Values estimated by a neural network for real and hypothetical materials (not first-principles results)

Within ML-HSE, Na₃PdAs₃ in Cmc2₁ is found to have a predicted E_gap of 0.54 eV.